All values below are estimates from a machine-learned model of what the named method would give, not calculations or measurements. Some random noise has been added.

Note that the surrogate r²SCAN bulk-to-interface transfer energy (dopant energy at the best interface site minus that in the semiconductor) for C at a site normally held by Si at the interface that SiGe(110) forms with LaSi2 (remark: an idealized interface) is about -1.2 eV.
The surrogate r²SCAN value of the segregation energy (dopant energy at the best interface site minus that inside the semiconductor) for Nb at an interstitial site at an interface site in the Au (fcc)/Si(100) stack (remark: an idealized interface) is about -1.4 eV.
Estimated interface segregation energy (referenced to the dopant inside the semiconductor, negative if the best interface site attracts it) for Ge on a host lattice site at the Si(100) face beneath a layer of Ta2AlC (remark: an idealized interface) (surrogate r²SCAN): -0.08 eV.
If you need the dopant segregation energy for the YPd3/Si(100) interface with Be on a host lattice site (remark: an idealized interface), surrogate r²SCAN gives about -1.53 eV.
Surrogate r²SCAN puts the bulk-to-interface segregation energy for Ti at an interstitial site at the interface of NbCrN (relaxed from COD 1528599) on Si(100) (remark: an idealized interface) at -2.6 eV.
For the solute segregation energy (energy with the dopant at its preferred interface site less that with it in the semiconductor) of a substitutional Al atom in the interfacial region of Ti3Cu4/Si(100) (remark: an idealized interface), surrogate r²SCAN yields -1.4 eV.
Modelling a single B atom replacing Si in the interfacial region of Hf0.7Al0.3O1.59N0.18/SiGe(100) (remark: an idealized interface; a learned potential made the glass) with surrogate r²SCAN, one finds that the interfacial segregation energy is about -0.41 eV.
